Calculated results with some random noise added

Formula  Symmetry  Case  Functional  Result
wurtzite aluminum nitride  -  Ga_Al–O_N complex  approximate HSE06  binding energy (positive if they attract) (Fermi level at the valence band's top) -0.48 eV
α-quartz SiO2  P3221  N on O's site next to interstitial Cu  approximate HSE06  binding energy (positive if they attract) (between neutral defects) 5 eV
diamond-cubic germanium  -  S_Ge–H_i complex  approximate HSE06  binding energy (positive if they attract) (between neutral defects) 1.86 eV
3C-silicon carbide  F-43m  N_C–O_C complex  approximate HSE06  binding energy (positive if they attract) (N_C(+1) + O_C(+1) → N_C–O_C(+2)) -0.45 eV